Estimated by a model fitted to DFT

compound  functional  remark  work of separation [J/m²]
Ta2Te3(20-1) with a Ta2Se(001) overlayer  ML-estimated r²SCAN+rVV10  -  0.35
rhombohedral InSe(0001) with a CrGeTe3(0001) overlayer  ML-estimated r²SCAN+rVV10  -  0.27
RuB2(100) with a BiTi8O7(010) overlayer  ML-estimated r²SCAN+rVV10  -  2.59
ZnAl2O4(111) with an InTe(111) overlayer  ML-estimated r²SCAN+rVV10  this method failed a lab check: work of separation  1.7
AuZn(100) with an YbHg(100) overlayer  ML-estimated r²SCAN+rVV10  -  2.98
NiB(110) with a TiB(101) overlayer  ML-estimated r²SCAN+rVV10  -  6.1
FeAl3Si2(001) with a ScGe2(010) overlayer  ML-estimated r²SCAN+rVV10  -  2.4
C2/c Cu6Sn5(001) on Fm-3m PbSe(110)  ML-estimated r²SCAN+rVV10  this method failed a lab check: work of separation  0.95